Q: What does ML-r²SCAN+rVV10 give for amorphous CoGeTe (atomic ratio Co:Ge:Te = 9:12:79) (remark: a learned potential made the glass)?
A: The Young's modulus E is 21.7 GPa.

Task: estimate the ML-r²SCAN+rVV10 result for amorphous Al₂₄.₃Ga₁₄.₃Hf₁.₂O₆₀.₂ (remark: a learned potential made the glass).
Answer: Young's modulus E 144 GPa

Task: estimate the ML-r²SCAN+rVV10 result for amorphous Sn32W29Al20Fe19 oxide (remark: a learned potential made the glass).
Answer: Young's modulus E 83 GPa

Task: estimate the ML-r²SCAN+rVV10 result for amorphous Sb₃Se₇ (remark: a learned potential made the glass).
Answer: Young's modulus E 19.0 GPa

Q: What does ML-r²SCAN+rVV10 give for amorphous Zn41Sn33Ga14Al12 oxide (remark: a learned potential made the glass)?
A: The Young's modulus E is 116 GPa.

Q: What does ML-r²SCAN+rVV10 give for amorphous Zn₂₅In₁₃.₂Si₅.₇O₅₆.₁ (remark: a learned potential made the glass)?
A: The Young's modulus E is 94 GPa.

Q: What does ML-r2SCAN give for amorphous NiAlSi (atomic ratio Ni:Al:Si = 67:27:6) (remark: a learned potential made the glass; the modulus is about 15% above a fully relaxed glass's)?
A: The Young's modulus E is 128 GPa.

Q: What does ML-r2SCAN give for amorphous WNi (atomic ratio W:Ni = 58:42) (remark: a learned potential made the glass; the modulus is about 15% above a fully relaxed glass's)?
A: The Young's modulus E is 194 GPa.

Task: estimate the ML-r²SCAN+rVV10 result for amorphous Ta40In35Al25 oxide (remark: a learned potential made the glass).
Answer: Young's modulus E 109 GPa

Task: estimate the ML-r²SCAN+rVV10 result for amorphous GaInTe (atomic ratio Ga:In:Te = 13:7:80) (remark: a learned potential made the glass).
Answer: Young's modulus E 21.8 GPa

Q: What does ML-r²SCAN+rVV10 give for amorphous Ti44Sr38Al18 oxide (remark: a learned potential made the glass)?
A: The Young's modulus E is 80 GPa.

Task: estimate the ML-r²SCAN+rVV10 result for amorphous Zr₃₄O₆₂N₄ (remark: a learned potential made the glass).
Answer: Young's modulus E 142 GPa

Task: estimate the ML-r²SCAN+rVV10 result for amorphous AgSbTeS (atomic ratio Ag:Sb:Te:S = 15:18:22:45) (remark: a learned potential made the glass).
Answer: Young's modulus E 25.7 GPa

Task: estimate the ML-r²SCAN+rVV10 result for amorphous In65Sn22Ga13 oxide (remark: a learned potential made the glass).
Answer: Young's modulus E 114 GPa

Task: estimate the ML-r²SCAN+rVV10 result for amorphous GeTeSe (atomic ratio Ge:Te:Se = 33:29:38) (remark: a learned potential made the glass).
Answer: Young's modulus E 19.1 GPa

Task: estimate the ML-r²SCAN+rVV10 result for amorphous LaH (atomic ratio La:H = 79:21, 1.683 g/cc) (remark: a learned potential made the glass).
Answer: Young's modulus E 28.5 GPa

Q: What does ML-r2SCAN give for amorphous FeSnZrSi (atomic ratio Fe:Sn:Zr:Si = 54:25:12:9) (remark: a learned potential made the glass; the modulus is about 15% above a fully relaxed glass's)?
A: The Young's modulus E is 98 GPa.

Q: What does ML-r²SCAN+rVV10 give for amorphous BN:H (31 at.% B, 48 at.% N and 21 at.% H, 2.415 g/cc) (remark: a learned potential made the glass)?
A: The Young's modulus E is 221 GPa.

Q: What does ML-r²SCAN+rVV10 give for amorphous Te₁₇La₁₂.₄Ti₆O₆₄.₆ (remark: a learned potential made the glass)?
A: The Young's modulus E is 55 GPa.

Q: What does ML-r²SCAN+rVV10 give for amorphous Si₁₈.₂B₆.₇Zr₆.₇Y₃.₅O₆₅ (remark: a learned potential made the glass)?
A: The Young's modulus E is 68 GPa.

Task: estimate the ML-r²SCAN+rVV10 result for amorphous Ti38Al31Ge31 oxide (remark: a learned potential made the glass).
Answer: Young's modulus E 105 GPa

Q: What does ML-r²SCAN+rVV10 give for amorphous GeSbTe (atomic ratio Ge:Sb:Te = 44:14:42) (remark: a learned potential made the glass)?
A: The Young's modulus E is 31.7 GPa.

Task: estimate the ML-r²SCAN+rVV10 result for amorphous Zn₂₂.₃Sn₉.₉Ge₆.₂Al₂.₉O₅₈.₈ (remark: a learned potential made the glass).
Answer: Young's modulus E 103 GPa

Q: What does ML-r²SCAN+rVV10 give for amorphous N79La21 oxide (remark: a learned potential made the glass)?
A: The Young's modulus E is 41.3 GPa.